README: all listed values are machine-learned estimates of what the stated method would give and should not be cited as calculations or measurements. Some random noise has been added.

The entry for a defect pair in SnO with a single Sr atom replacing Sn next to the Na interstitial (remark: all defects neutral) records the ML-estimated HSE06 defect-defect binding energy as about 1.1 eV.
ML-estimated HSE06 predicts the pair binding strength (energy by which the neutral pair lies below its separate neutral constituents) for the first-neighbour pair formed by Br at a site normally held by As and Cl substituting for As in zinc-blende AlAs to be about 0.0 eV.
Property: binding energy; system: the As_O substitutional defect immediately neighbouring Cr at an interstitial site in Ga2O3 (C2/m) (remark: all defects neutral); ML-estimated HSE06 value: about 2.3 eV.
In the case of the Zn_La substitutional defect immediately neighbouring a single Au atom replacing La in hexagonal La2O3, the binding energy (energy released when two neutral defects form a neutral pair) from ML-estimated HSE06 is 0.4 eV.
This section concerns a complex of a single Ga atom replacing Zn and a single Si atom replacing O at nearest-neighbour separation in wurtzite ZnO, whose binding energy (drop in energy from two distant neutral defects to one neutral pair) in ML-estimated HSE06 is 0.9 eV.
Question: For the first-neighbour pair formed by a single Re atom replacing W and a vacant W site in WS2 (P63/mmc), what is the pair binding energy (energy of the isolated neutral defects minus that of the neutral pair) in ML-estimated HSE06? Answer: about 0.15 eV.
The ML-estimated HSE06 value of the pairwise binding energy for the first-neighbour pair formed by the F-on-O substitution and Bi at a site normally held by In in InGaZnO4 (P2/m) (remark: all defects neutral) is about 0.78 eV.
In the case of a defect pair in TiO2 (P42/mnm) with a single Si atom replacing O next to La at a site normally held by Ti (remark: all defects neutral), the defect-pair binding energy from ML-estimated HSE06 is about 1.71 eV.
Within the ML-estimated HSE06 approximation, the binding energy (neutral pair relative to its separate neutral parts, positive if bound) for the nearest-neighbour pair of N occupying one O site and Sc at an interstitial site in GeO2 (P3121) takes the value 4.3 eV.
The ML-estimated HSE06 value of the binding energy (neutral pair relative to its separate neutral parts, positive if bound) for an interstitial Na atom and Ta at an interstitial site in adjacent positions in the zinc-blende BAs lattice is about 1.2 eV.
For a system consisting of the nearest-neighbour pair of Te on the S sublattice and an added N atom on top of the layer in monolayer MoS2, the ML-estimated HSE06 binding energy (energy released when two neutral defects form a neutral pair) is -0.6 eV.
At the ML-estimated HSE06 level, the pairing energy (isolated neutral defects minus neutral pair, positive if bound) for a pair of adjacent defects in rutile TiO2 comprising a single vanadium interstitial and Mg occupying one Ti site is 4.8 eV.
Our ML-estimated HSE06 estimate of the association energy (energy released on pairing, with all species neutral) for a single F atom replacing Sb paired with H on the Sb sublattice at nearest-neighbour distance in GaSb (F-43m) is 1.9 eV.
System: a complex of a single B atom replacing Si and the Pd_Si substitutional defect at nearest-neighbour separation in Si2N2O; functional: ML-estimated HSE06; pairing energy (isolated neutral defects minus neutral pair, positive if bound): 2.18 eV.
Within ML-estimated HSE06, the binding energy (separated minus paired, all defects neutral) for a pair of adjacent defects in wurtzite BeO comprising a single Mo interstitial and one Ru atom in an interstitial position comes to 0.1 eV.
The ML-estimated HSE06 data give the binding energy (energy released when two neutral defects form a neutral pair) for O at a site normally held by Se in the first coordination shell of an extra vanadium atom on the monolayer in monolayer WSe2 as about 0.0 eV.
